Read every value below as a machine-learned estimate of what the stated method would give, not as a calculation or measurement. Some random noise has been added.

For the Y-Al pair (Y_{Zr}–Al_{i}) in zircon (ZrSiO4), ML-predicted hybrid DFT (HSE06) gives the binding energy (positive if they attract) (between neutral defects) as about 6.1 eV.
Applied to the As_Si-Liᵢ complex in diamond cubic Si (Fd3̄m, #227), ML-predicted hybrid DFT (HSE06) gives the binding energy (positive if they attract) (between neutral defects) as 0.1 eV.
Our ML-predicted hybrid DFT (HSE06) estimate of the binding energy Eb (positive if bound) for neutral pair from neutral constituents for the Si vacancy next to a Sc substitutional on Si in zinc-blende SiGe (ordered alloy structure) is 2.9 eV.
Based on ML-predicted hybrid DFT (HSE06), the overall binding energy for the vacancy-centred Ga3BeV cluster in diamond cubic Si (Fd-3m) (remark: all defects neutral) is estimated at 5.0 eV.
System: the Al(111)/AlF3(01-12) junction incorporating 6.9e14 H atoms per square centimetre (remark: not checked against measurements); functional: ML-predicted DFT (r2SCAN); relaxed adhesion energy (work per area to split the interface, minimized over which surface keeps the impurity): 0.7 J m-2.
Question: For the TiN(001)/NbB(010) junction incorporating 0.17 ML of S (remark: not checked against measurements), what is the relaxed adhesion energy (work per area to split the interface, minimized over which surface keeps the impurity) in ML-predicted DFT (r2SCAN)? Answer: 0.18 J m-2.
Note that the ML-predicted r2SCAN+rVV10 relaxed interfacial work of separation for the Au(111)/TiO2-terminated SrTiO3(001) stack with 12.1 Al atoms per square nanometre between the layers (remark: this method failed a lab check: a work of adhesion's change between two substrates) is about 1.5 J m-2.
ML-predicted hybrid DFT (HSE06) predicts the binding energy of the added interstitial for the Fe interstitial trapped by the N3V cluster in diamond-cubic germanium (Fd-3m) (remark: all defects neutral) to be 1.7 eV.
ML-predicted r2SCAN+rVV10 | Ir(001) on NaF(001) with 3/4 ML of Si between them (remark: this method failed a lab check: a work of adhesion's change between two substrates) | relaxed interfacial work of separation | 0.7 J m-2
Within ML-predicted hybrid DFT (HSE06), the binding energy (positive if they attract) (between neutral defects) for the complex formed by a substitutional Nb impurity and a substitutional Hf impurity in α-germanium comes to 1.5 eV.
With ML-predicted r2SCAN+rVV10, the relaxed separation energy per unit area for the Cr(110)/C-terminated WC(0001) stack with 1.2e15 atoms/cm² of Si between the layers (remark: this method has passed no lab check, and failed one on pairs that react) is 3.9 J m-2.
For the binding energy (positive if they attract) (between neutral defects) of Cl on Se's site next to interstitial B in zinc-blende ZnSe (F-43m), ML-predicted hybrid DFT (HSE06) yields 1.4 eV.
Density functional theory with ML-predicted DFT (r2SCAN) puts the separation energy per unit area (after relaxation, impurity kept on the side that minimizes the energy) for Ba(110) in contact with MoC(10-10) across an interface containing an amount of H equivalent to 1.33 ML (remark: not checked against measurements) at 1.24 J m-2.
For interstitial Pt next to interstitial Ru in ZrSiO4 (I41/amd), the binding energy (positive if they attract) (between neutral defects) at the ML-predicted hybrid DFT (HSE06) level of theory is about 0.9 eV.
Going by ML-predicted hybrid DFT (HSE06), the Eb for neutral defects (positive means attraction) for a Br atom occupying an O lattice site paired with a H interstitial (Br_{O}–Hᵢ) in tetragonal strontium titanate (I4/mcm, #140) should be about 0.11 eV.
